Surrogate-model predictions

At the surrogate r²SCAN+rVV10 level, TiSi2(001) (Fddd)/NiAl(111) shows a work of separation per unit area of 3.74 J/m2.
According to surrogate r²SCAN+rVV10, Cmcm ZrGe2(010) on Im-3m Na(100) has a work of separation per unit area of 1.31 J/m2.
According to surrogate r²SCAN+rVV10, P4/mmm CuAu(110) on P-3m1 SrMg2N2(10-11) (remark: this method failed a lab check: work of separation) has a work of separation per unit area of 1.38 J/m2.
At the surrogate r²SCAN+rVV10 level, YSi(111)/TiC(100) shows a work of separation per unit area of 1.84 J/m2.
According to surrogate r²SCAN+rVV10, ThN(100)/Cr5B3(001) has a work of separation per unit area of 3.67 J/m2.
At the surrogate r²SCAN+rVV10 level, R-3m Bi4Se3(0001) on Fm-3m Co(111) shows a work of separation per unit area of 1.42 J/m2.
At the surrogate r²SCAN+rVV10 level, tetragonal YSi2(103)/AgInO2(01-12) (remark: this method failed a lab check: work of separation) shows a work of separation per unit area of 1.41 J/m2.
According to surrogate r²SCAN+rVV10, K(100)/TiAl3(101) has a work of separation per unit area of 1.02 J/m2.
At the surrogate r²SCAN+rVV10 level, Pnma Ru4Si3(001) on Pbcm CaNb2O4(010) (remark: this method failed a lab check: work of separation) shows a work of separation per unit area of 1.38 J/m2.
At the surrogate r²SCAN+rVV10 level, Y3Ge5(001)/CuInO2(01-12) (remark: this method failed a lab check: work of separation) shows a work of separation per unit area of 1.17 J/m2.
At the surrogate r²SCAN+rVV10 level, TaMoN(001)/ZrSi2(021) shows a work of separation per unit area of 1.59 J/m2.
At the surrogate r²SCAN+rVV10 level, Cu2ZnSnS4(001)/NaLuS2(10-14) shows a work of separation per unit area of 1.03 J/m2.
At the surrogate r²SCAN+rVV10 level, monoclinic Al2O3(100)/SrCN2(01-12) shows a work of separation per unit area of 0.97 J/m2.
According to surrogate r²SCAN+rVV10, Pnma Ca2Ge(100) on R-3c Ga2O3(0001) has a work of separation per unit area of 2.53 J/m2.
According to surrogate r²SCAN+rVV10, Ta2B(101)/Gd3BiO3(100) (remark: this method failed a lab check: work of separation) has a work of separation per unit area of 2.91 J/m2.
According to surrogate r²SCAN+rVV10, R-3m BaTiF6(10-10) on R-3c IrF3(10-14) has a work of separation per unit area of 1.12 J/m2.
At the surrogate r²SCAN+rVV10 level, Fm-3m GeTe(100) on I-42m Ag2BaGeS4(001) shows a work of separation per unit area of 0.37 J/m2.
At the surrogate r²SCAN+rVV10 level, TaTe2(20-1)/tetragonal MoO2(100) shows a work of separation per unit area of 0.38 J/m2.
At the surrogate r²SCAN+rVV10 level, Pt2Ge3(100)/YMg(111) shows a work of separation per unit area of 3.47 J/m2.
At the surrogate r²SCAN+rVV10 level, Be(0001)/TaN-terminated Ta2N(10−11) (ε-Fe2N type) (remark: this method has passed no lab check, and failed one on pairs that react) shows an interface separation energy of 2.66 J/m2.
According to surrogate r²SCAN+rVV10, CaAg(010)/Pd2Si(10-10) has a work of separation per unit area of 2.24 J/m2.
According to surrogate r²SCAN+rVV10, P63/mmc NiSb(10-10) on Fm-3m Au(111) has a work of separation per unit area of 1.5 J/m2.
At the surrogate r²SCAN+rVV10 level, Ti5Si3(10-10)/SiO2(110) (I-42d) (remark: this method failed a lab check: work of separation) shows a work of separation per unit area of 2.73 J/m2.
At the surrogate r²SCAN+rVV10 level, Pmmn Cu3Al(100) on R3m Ga3PO7(11-20) (remark: this method failed a lab check: work of separation) shows a work of separation per unit area of 2.15 J/m2.
At the surrogate r²SCAN+rVV10 level, PtTe2(0001)/CrO2(110) shows a work of separation per unit area of 0.68 J/m2.
According to surrogate r²SCAN+rVV10, WSi2(110)/GaP(110) (remark: this method failed a lab check: work of separation) has a work of separation per unit area of 1.7 J/m2.
At the surrogate r²SCAN+rVV10 level, P-3m1 CaMg2Sb2(10-11) on P3121 Te(10-10) shows a work of separation per unit area of 0.44 J/m2.
According to surrogate r²SCAN+rVV10, Ccce AuSn4(010) on Pm-3m LaZn(111) has a work of separation per unit area of 2.28 J/m2.
At the surrogate r²SCAN+rVV10 level, TmTl(111)/CuAu(101) shows a work of separation per unit area of 2.43 J/m2.
At the surrogate r²SCAN+rVV10 level, Bi(0001)/TiSi2(111) (C49 structure) (remark: this method has passed no lab check, and failed one on pairs that react) shows an interface separation energy of 0.68 J/m2.
At the surrogate r²SCAN+rVV10 level, F-43m GaP(111)B on Pnma GeSe(100) shows a work of separation per unit area of 0.7 J/m2.
According to surrogate r²SCAN+rVV10, Fm-3m ZrC(100) on Fm-3m NbN(100) has a work of separation per unit area of 1.63 J/m2.